ML-r2SCAN meta-GGA gives HfZr2Au (#99) a Drude plasma frequency of 3.7 eV. ML-r2SCAN meta-GGA predicts that Rb3Hg2ZnF9 (#164) (300 K) has a κ_lat without phonon-isotope scattering of 0.9 W/mK. ML-r2SCAN meta-GGA gives Zr3Sc3C (#227) a K_0 of 89 GPa. ML-r2SCAN meta-GGA gives a-SiO2/a-HfO2 (oxide layer: 75% Ga + 25% Mo) (remark: a learned potential made the glass; this method failed a lab check; the HfO2 is largely crystalline) a ΔVt of 0.09 V. ML-r²SCAN with hybrid band edges predicts that amorphous Ho2Si2O7 on monolayer WSe2 (remark: a learned potential made the glass; this method failed a lab check; 4f levels left out) has a CBO (Ho2Si2O7 relative to WSe2) of 2.1 eV. ML-r2SCAN meta-GGA predicts that Au4Al3 (#166) has an estimated electronic band gap of 0.0 eV. ML-r²SCAN+rVV10 with HSE06 band edges gives a film of Sb2Te3(0001) on Ag2O3(110) a valence-band offset (Sb2Te3 minus Ag2O3) of 1.4 eV. ML-r2SCAN meta-GGA predicts that Be3SSe2 (Imm2) has a r2SCAN high-frequency relative permittivity of 5.4. ML-r2SCAN meta-GGA gives Ca2Pd4AlSn3 (#115) an estimated electronic band gap of 0.0 eV. ML-r²SCAN+rVV10 predicts that LiInThCl6 (#163) has an effective mass (holes) of 1.1 mₑ. ML-HSE06 + spin-orbit coupling predicts that GaAs0.125Sb0.875/Al0.4375Ga0.5625Sb on GaAs0.3125Sb0.6875(001) (remark: this method failed a lab check) has a conduction-band offset (Al0.4375Ga0.5625Sb minus GaAs0.125Sb0.875) of 0.3 eV. ML-HSE06 + spin-orbit coupling predicts that In0.4375Al0.5625As0.375Sb0.625/In0.4375Ga0.5625As0.875P0.125 on GaSb(110) (remark: this method failed a lab check) has a conduction-band offset (In0.4375Ga0.5625As0.875P0.125 minus In0.4375Al0.5625As0.375Sb0.625) of -1.1 eV. ML-r2SCAN meta-GGA predicts that amorphous Hf30B41Fe29 (remark: a learned potential made the glass; the modulus is about 15% above a fully relaxed glass's) has an E-modulus of 193 GPa. ML-r2SCAN meta-GGA predicts that Sr2YPt3Al4 (#115) has a Drude plasma frequency of 3.8 eV. ML-r²SCAN+rVV10 predicts that amorphous 57.1HfO2-22.1Al2O3-15.7B2O3-5Sc2O3 (mol%) (remark: a learned potential made the glass) has a mass density ρ_m of 6.0 g/cm3. ML-r²SCAN+D3 gives amorphous Ge23Te68Se9 (remark: a learned potential made the glass) a ΔE_form of 0.0 eV per atom. ML-r²SCAN+rVV10 predicts that the rutile-type SiO2(110)–K(110) interface (remark: this method failed a lab check) has a W_sep of 1.0 J m-2. ML-r²SCAN with HSE06 band edges gives the Si(100)–ErPt2 interface, with segregated Ti (remark: this method failed a lab check; 4f levels left out) an electron barrier height of 0.5 eV. ML-r2SCAN meta-GGA predicts that Sc4SnO8 (#12) has a r2SCAN high-frequency relative permittivity of 3.9. an ML model of a learned potential predicts that amorphous Sb28Ge25Se47 has a ρ_mass of 5.0 g/cm3. ML-DD-RSH-CAM gives Au on As's site in Na5AuAs2 (R-3m) (remark: further charges may be stable) a (0/-1) thermodynamic transition level above the valence band edge of 1.2 eV. ML-r2SCAN meta-GGA gives CaNaGaF6 (#163) (remark: without LO-TO splitting) a highest-frequency Γ mode without LO–TO splitting of 547 cm^-1. ML-r2SCAN meta-GGA predicts that the GaP(100)–WP2 interface has an interface energy of 1.5 J m-2. ML-r2SCAN meta-GGA gives BaPd3Si5 (#198) a Drude plasma frequency of 2.9 eV.